Estimates for ideal, clean interfaces

compound  method  remark  work of separation [J/m²]
WP2 (010)/Ba4As2O (101)  ML-estimated r2SCAN+rVV10  this method failed a lab check: work of separation  1.04
ZrIr3 (111)/Cr3Si (111)  ML-estimated r2SCAN+rVV10  -  5.01
Fm-3m TiN(100) on P63/mmc Mg(10-11)  ML-estimated r2SCAN+rVV10  -  1.59
Sc2C (0001)/SrAu2O4 (112)  ML-estimated r2SCAN+rVV10  this method failed a lab check: work of separation  6.44
I41/amd Sn(100) on I4/mmm Dy2O2Te(101)  ML-estimated r2SCAN+rVV10  this method failed a lab check: work of separation  0.77
MgPd (110)/Na3P (10-10)  ML-estimated r2SCAN+rVV10  this method failed a lab check: work of separation  0.85
As2Se3 (010)/ScNiSb (110)  ML-estimated r2SCAN+rVV10  -  1.21
Fm-3m La(111) on P6/mmm NbAu2(11-20)  ML-estimated r2SCAN+rVV10  -  3.09
TmMg (110)/CrB4 (101)  ML-estimated r2SCAN+rVV10  -  3.38
CoSi (110)/Mg (10-10)  ML-estimated r2SCAN+rVV10  -  1.93
I4/mmm Bi2O2Se(101) on P21/m PbTi3O7(101)  ML-estimated r2SCAN+rVV10  -  0.66
Y(0001) on C(0001) (graphite structure)  ML-estimated r2SCAN+rVV10  this method failed its lab check  1
Ir4Si5 (001)/CrB (010)  ML-estimated r2SCAN+rVV10  -  4.64
rhombohedral Al2O3 (0001)/Li2Te (111)  ML-estimated r2SCAN+rVV10  -  1.99
AuSn (0001)/AlSb (111)B  ML-estimated r2SCAN+rVV10  this method failed a lab check: work of separation  1.8
Ni2B (211)/TiO2 (110) (P42/mnm)  ML-estimated r2SCAN+rVV10  this method failed a lab check: work of separation  1.2
Pbcn W2C(111) on P4/mmm NbIr(100)  ML-estimated r2SCAN+rVV10  -  5.2
HfN (001) covered by Pb (001)  ML-estimated r2SCAN+rVV10  this method has passed no lab check, and failed one on pairs that react  1.37
Ir2Si (001)/Rb2S3 (100)  ML-estimated r2SCAN+rVV10  this method failed a lab check: work of separation  1.51
Li2O (111) covered by W (110)  ML-estimated r2SCAN+rVV10  this method failed a lab check: a work of adhesion's change between two substrates  0.5
TaGe2 (10-11)/SrAg5 (11-21)  ML-estimated r2SCAN+rVV10  -  1.86
TiSi2 (001) (Fddd)/cubic ZrO2 (111)  ML-estimated r2SCAN+rVV10  this method failed a lab check: work of separation  1.37
MoSi2 (001) covered by Ba (110)  ML-estimated r2SCAN+rVV10  this method has passed no lab check, and failed one on pairs that react  2.17
Fd-3m ZrMo2(110) on Cmcm La3TaO7(001)  ML-estimated r2SCAN+rVV10  this method failed a lab check: work of separation  2.35
Pt(001) on KBr(001) (rock salt structure)  ML-estimated r2SCAN+rVV10  this method failed a lab check: a work of adhesion's change between two substrates  0.67
Fm-3m NbC(100) on I41/amd Mo2N(100)  ML-estimated r2SCAN+rVV10  -  2.57
LaGaO3 (100) covered by Al (111)  ML-estimated r2SCAN+rVV10  this method failed a lab check: a work of adhesion's change between two substrates  1.36
Sn (101)/In2Ge2O7 (010)  ML-estimated r2SCAN+rVV10  this method failed a lab check: work of separation  1.3
AlSb (110)/SrY2O4 (100)  ML-estimated r2SCAN+rVV10  -  0.93
ScB12 (110)/Gd2O3 (110)  ML-estimated r2SCAN+rVV10  this method failed a lab check: work of separation  2.48
Pnma ZrPtGe(001) on Cm B4C(010)  ML-estimated r2SCAN+rVV10  this method failed a lab check: work of separation  3.7
P4/mbm V3B2(100) on Pm-3n Nb3Ge(111)  ML-estimated r2SCAN+rVV10  -  4.95